# Neural-network predictions (not simulated directly)

When rhodium vanadium antimonide (Rh5VSb6) (space group #10) is calculated with ML-DFT (r2SCAN), the lowest plasmon is 18.4 eV.
We ran ML-DFT (r2SCAN) on palladium silicide (Pd3Si) (space group #139) and found that its lowest plasmon is 16.8 eV.
When intermetallic Y2Mg15Mn2 (space group #166) is calculated with ML-DFT (r2SCAN), the lowest plasmon is 11.5 eV.
We ran ML-DFT (r2SCAN) on Rh4FeNb5 (space group P4/mmm) and found that its lowest plasmon is 11.1 eV.
We ran ML-DFT (r2SCAN) on intermetallic Y3Ni2Zn4 (space group #12) and found that its lowest plasmon is 13.1 eV.
When LaPd6Al (space group P4/mmm) is calculated with ML-DFT (r2SCAN), the lowest plasmon is 10.5 eV.
When CoIrGa (space group Pnma) is calculated with ML-DFT (r2SCAN), the lowest plasmon is 20.3 eV.
We ran ML-DFT (r2SCAN) on ZrCoSi3 (space group Cmmm) and found that its lowest plasmon is 19.5 eV.
When SrZrO2N (space group Pmma) is calculated with ML-DFT (r2SCAN), the lowest plasmon is 1.8 eV.
We ran ML-DFT (r2SCAN) on barium zinc gallium germanide (BaZn6Ga3Ge3) (space group #187) and found that its lowest plasmon is 12.9 eV.
We ran ML-DFT (r2SCAN) on B2 YbIr and found that its lowest plasmon is 12.9 eV.
When MgZr20Mn3Al6 (space group Cmcm) is calculated with ML-DFT (r2SCAN), the lowest plasmon is 16.2 eV.
We ran ML-DFT (r2SCAN) on titanium zirconium carbide (TiZrC) (space group #12) and found that its lowest plasmon is 17.2 eV.
When intermetallic TmZnTl (space group #194) is calculated with ML-DFT (r2SCAN), the lowest plasmon is 12.5 eV.
When intermetallic Ca2SrZn6 (space group #191) is calculated with ML-DFT (r2SCAN), the lowest plasmon is 10.3 eV.
When intermetallic Be3NbHf4 (space group #123) is calculated with ML-DFT (r2SCAN), the lowest plasmon is 18.1 eV.
We ran ML-DFT (r2SCAN) on LaRh6GeAs3 (space group I4/mmm) and found that its lowest plasmon is 17.5 eV.
We ran ML-DFT (r2SCAN) on Ba3PdGa2 (space group Cmmm) and found that its lowest plasmon is 9.0 eV.
We ran ML-DFT (r2SCAN) on vanadium tin telluride (V3Sn2Te) (space group #123) and found that its lowest plasmon is 17.0 eV.
We ran ML-DFT (r2SCAN) on Al12 Ba9 Ir2 Mg4 Zn12 (space group #187) and found that its lowest plasmon is 10.6 eV.
When scandium palladium iridium germanide (Sc2PdIr3Ge4) (space group #115) is calculated with ML-DFT (r2SCAN), the lowest plasmon is 19.0 eV.
We ran ML-DFT (r2SCAN) on nickel rhodium boride (NiRh2B) (space group #62) and found that its lowest plasmon is 19.9 eV.
We ran ML-DFT (r2SCAN) on La2 P1 Pd4 Si1 (space group #25) and found that its lowest plasmon is 12.9 eV.
We ran ML-r2SCAN+rVV10 on C2 Sb3 Y4 Yb2 (space group #139) and found that its lowest plasmon is 14.9 eV.